Machine-learning estimates, not calculations

Compound  Symmetry  System  Method  Result
aluminum nitride AlN  -  Fe_Al-Li_Al associate  surrogate HSE06  E_bind (neutral defects, > 0 is attractive) 0.4 eV
Ge  -  In_Ge-Te_Ge associate  ML-predicted HSE06  E_bind (Fermi energy at the conduction band edge, > 0 is attractive) 0.89 eV
Si  -  Ni_Si-Crᵢ associate  estimated HSE06  E_bind ((Ni_Si-Crᵢ)• from Ni_Si× + Crᵢ•, > 0 is attractive) 0.86 eV
zinc-blende InP  F-43m  O on P's site next to a vacancy of In  estimated HSE06  E_bind (neutral defects, > 0 is attractive) 2.06 eV
bixbyite In₂O₃  Ia3̄  Fe_In-Zr_In associate  ML-HSE06  E_bind ((Fe_In-Zr_In)• from Fe_In× + Zr_In•, > 0 is attractive) 0.08 eV
InGaZnO4  P2/m  Hf on Ga's site next to interstitial Cr, an ordered alloy  ML-predicted HSE06  E_bind (Fermi energy at the valence band edge, > 0 is attractive) -1.14 eV
hexagonal BN  -  O_N-Y_B associate  surrogate HSE06  E_bind ((O_N-Y_B)• from O_N• + Y_B×, > 0 is attractive) 1.97 eV
CuAu-I ordered In₀.₅Ga₀.₅As  P4̄m2  Mg_In-Zr_Ga associate, an ordered alloy  surrogate HSE06  E_bind ((Mg_In-Zr_Ga)× from Mg_In′ + Zr_Ga•, > 0 is attractive) 0.27 eV
zinc-blende Si₀.₅Ge₀.₅  F4̄3m  In_Si-P_Ge associate, an ordered alloy  ML-estimated HSE06  E_bind (Fermi energy at the conduction band edge, > 0 is attractive) 0.78 eV
gallium phosphide GaP  -  Ag_Ga-Ti_Ga associate  ML-HSE06  E_bind ((Ag_Ga-Ti_Ga)• from Ag_Ga× + Ti_Ga•, > 0 is attractive) 0.23 eV
zinc-blende GaSb  F-43m  C on Sb's site next to Cl on Sb's site  estimated HSE06  E_bind ((C_Sb-Cl_Sb)× from C_Sb′ + Cl_Sb•, > 0 is attractive) 0.32 eV
magnesium oxide MgO  -  Te_O-Hᵢ associate  estimated HSE06  E_bind (Fermi energy at the conduction band edge, > 0 is attractive) 0.42 eV
HfSiO4  I41/amd  As on O's site next to interstitial F  ML-estimated HSE06  E_bind ((As_O-Fᵢ)••• from As_O••• + Fᵢ×, > 0 is attractive) 3.44 eV
gallium nitride GaN  -  Sc_Ga-Si_N associate  surrogate HSE06  E_bind (neutral defects, > 0 is attractive) 0.01 eV
calcium fluoride CaF₂  Fm3̄m  B_Ca-W_Ca associate  ML-estimated HSE06  E_bind (neutral defects, > 0 is attractive) 1.7 eV
alpha-Al₂O₃  -  Na_Al-Se_O associate  surrogate HSE06  E_bind ((Na_Al-Se_O)•• from Na_Al× + Se_O••, > 0 is attractive) 3.68 eV